Machine-learning estimates for possibly hypothetical materials

Task: estimate the ML-DFT-r2SCAN result for tetragonal LaNiPdY2 [No. 119].
Answer: shear modulus 14.1 GPa

Q: What does ML-DFT-r2SCAN give for tetragonal C8N4VZr11 [No. 123]?
A: The mean linear thermal expansion at 300 K is 6.3 ppm/K.

Q: What does ML-r²SCAN+D3 give for glassy Si12As17Te71 (at.%) (remark: a learned potential made the glass)?
A: The formation energy is 0.08 eV/atom.

Q: What does an ML model of a dielectric-dependent hybrid + SOC give for the SrSnO3/K0.5Ag0.5TaO3 heterojunction on a (001) KSbO3 substrate (remark: this method failed a lab check)?
A: The electron barrier from the first layer into the second is -0.29 eV.

Q: What does ML-DFT-r2SCAN give for a stack with Pm oxide between amorphous SiO2 and amorphous HfO2 (remark: a learned potential made the glass; this method failed a lab check; the HfO2 is largely crystalline)?
A: The threshold shift is -0.546 V.

Q: What does ML-r²SCAN+rVV10 with HSE06 band edges give for the ZrN(100)/KZnF3(100) interface (remark: this method failed a lab check)?
A: The electron barrier is 0.52 eV.

Q: What does ML-DFT-r2SCAN give for a crystalline IrRu electrode on amorphous HfO2, with 7 interfacial O atoms per nm² (remark: a learned potential made the glass)?
A: The unrelaxed work of separation is 1.58 J/m².

Q: What does ML-r²SCAN+rVV10 with HSE06 band edges give for Pnma SrCO3(101) on C2/c CaGa4O7(100)?
A: The valence offset (film less substrate) is -0.28 eV.